# Output of a DFT surrogate for known or invented materials (not first-principles results)

## Zn2FeIr (Fm-3m)
ML-DFT-r2SCAN results
saturation magnetization: 0.362 T

## BaIrN (barium iridium nitride) (C2/c), neutral N monovacancy (VN)
ML-DFT-r2SCAN results
vacancy-induced Δμ_tot: 0.013 μB

## GaGeAsSe (P3m1)
ML-r2SCAN+rVV10 and r2SCAN results
stabilisation energy of the hole polaron: 6.7 meV

## Ag₇Ca₄Ge₂As₄ (Im3̄m)
ML-DFT-r2SCAN results
imaginary dielectric function ε2 (interband only) at 0.75 eV: 18.7